Surrogate-model predictions

compound  space group  case  method  remark  result
m-hafnium oxide  -  Al(Hf)–Cu(i) complex  estimated HSE  -  binding energy (energy released on pairing) for neutral pair from neutral constituents 5.22 eV
wurtzite gallium nitride  P63mc, hexagonal  Sn(Ga)–Ni(i) complex  surrogate HSE  shallow levels aren't counted  (3+/2+) thermodynamic transition level above the valence band edge 0.18 eV
beta-Ga2O3  C2/m  vacancy of Ga next to interstitial Cr  estimated HSE  -  binding energy (energy released on pairing) for neutral pair from neutral constituents 7.54 eV
rutile germanium dioxide  -  Lu(Ge)–Co(i) complex  ML-predicted HSE  -  binding energy (energy released on pairing) for Lu(Ge)[-] + Co(i)[2+] → (Lu(Ge)–Co(i))[+] 1.13 eV
monoclinic ZrO2  P21/c  Ca on Zr's site next to Zn on Zr's site  surrogate HSE  shallow levels aren't counted  (-/2-) thermodynamic transition level above the valence band edge 1.28 eV
diamond-cubic Ge  Fd-3m  Mg on Ge's site next to Si on Ge's site  ML-HSE  -  binding energy (energy released on pairing) for Mg(Ge)[2-] + Si(Ge)[0] → (Mg(Ge)–Si(Ge))[2-] -0.03 eV
diamond (carbon)  -  Ga(C)–Mg(C) complex  ML-HSE  shallow levels aren't counted  (2+/+) thermodynamic transition level above the valence band edge 0.25 eV
alpha-alumina  R-3c, rhombohedral  Fe(Al)–In(Al) complex  ML-HSE  shallow levels aren't counted  (2-/3-) thermodynamic transition level above the valence band edge 8.03 eV
bixbyite indium oxide  Ia-3, cubic  Ca(In)–Li(In) complex  estimated HSE  -  binding energy (energy released on pairing) for Fermi energy at mid-gap 0.36 eV
fcc silver  -  diffusion of Ag-site Au via Ag vacancies  surrogate r²SCAN  -  migration barrier 0.74 eV
zinc-blende AlAs  F-43m  C on As's site next to Na on Al's site  ML-estimated HSE  shallow levels aren't counted  (-/2-) thermodynamic transition level above the valence band edge 0.83 eV
β-silicon nitride  -  Si(N)–Sn(Si) complex  ML-predicted HSE  shallow levels aren't counted  (2+/+) thermodynamic transition level below the conduction band edge 4.25 eV
zinc-blende boron nitride  -  interstitial Y diffusion, +3 charge state  estimated r²SCAN  -  migration barrier 2.53 eV
InGaAs2  P-4m2  Se migration by the interstitial mechanism, ordered zinc-blende, charge 0  ML-HSE  -  migration barrier 0.64 eV
rhombohedral LaAlO3  R-3c  Re on Al's site next to a vacancy of O  estimated HSE  -  binding energy (energy released on pairing) for Re(Al)[4+] + v(O)[2+] → (Re(Al)–v(O))[6+] -1.26 eV
wurtzite aluminum nitride  -  Mo(Al)–O(N) complex  ML-predicted HSE  -  binding energy (energy released on pairing) for Mo(Al)[-] + O(N)[0] → (Mo(Al)–O(N))[-] 1.94 eV
ZB gallium arsenide  -  C(Ga)–Ga(As) complex  estimated HSE  shallow levels aren't counted  (0/-) thermodynamic transition level above the valence band edge 0.47 eV
cubic yttrium oxide  -  As(Y)–Ca(Y) complex  ML-HSE  -  binding energy (energy released on pairing) for neutral pair from neutral constituents 2.22 eV
ordered Hf0.5Zr0.5O2  Pc, monoclinic  S(O)–Ti(Zr) complex, alloy with ordered site occupancy  ML-HSE  shallow levels aren't counted  (4+/2+) thermodynamic transition level above the valence band edge 1.76 eV
SiC  P63mc  H migration by the vacancy mechanism, 4H, on C's site, paired with a vacancy of C, charge -1  ML-predicted HSE  -  migration barrier 3.1 eV
TaC  Fm-3m  Ga migration by the vacancy mechanism, rock-salt, on Ta's site, paired with a vacancy of Ta  estimated r²SCAN  -  migration barrier 4.7 eV
zinc-blende cadmium telluride  -  Cl(Te)–Hf(Cd) complex  ML-predicted HSE  -  binding energy (energy released on pairing) for Cl(Te)[+] + Hf(Cd)[0] → (Cl(Te)–Hf(Cd))[+] 0.44 eV
2H-tungsten diselenide  -  N(Se)–Sn(W) complex  surrogate HSE  shallow levels aren't counted  (-/2-) thermodynamic transition level below the conduction band edge 0.51 eV
wurtzite ZnO  P63mc  Nb on Zn's site next to a vacancy of O  ML-estimated HSE  -  binding energy (energy released on pairing) for Nb(Zn)[3+] + v(O)[2+] → (Nb(Zn)–v(O))[5+] -2.34 eV